Q: What does ML-DFT-r2SCAN give for SrAg2InTe4 (space group P3m1)?
A: The spectral reflectance R(λ) at 450 nm is 29.9 %.

Q: What does ML-r2SCAN+rVV10 give for BaMn₈S₁₆ (space group P3̄m1)?
A: The elastic constant C13 is 20 GPa.

Task: estimate the ML-r2SCAN+rVV10 result for Tl₂CdGeTe₄ (space group I4̄2m).
Answer: E_coh 2.82 eV per atom

Task: estimate the ML-r2SCAN+rVV10 result for AgMg (110)/TaN-terminated tungsten carbide-type TaN (101̄1) (remark: this method failed a lab check).
Answer: work of adhesion Wad (at most 2γ_metal) 2.11 J/m^2

Task: estimate the ML-DFT-r2SCAN result for KY10Sc5Tl2S12 (space group R3).
Answer: ε″ (interband, 1 eV) 25.4

Q: What does ML-r2SCAN+U+rVV10 give for TcCl3 (space group P1)?
A: The phonon cutoff frequency is 399 cm-1.

Task: estimate the ML-DFT-r2SCAN result for Ra₂CoH₆ (space group Fm3̄m).
Answer: Fermi-level density of states 0.188 per eV per atom

Q: What does ML-r2SCAN+rVV10 give for F4̄3m LiAlGe (110) on top of F4̄3m YP (110)?
A: The minimum distance across the interface d_min is 2.36 Å.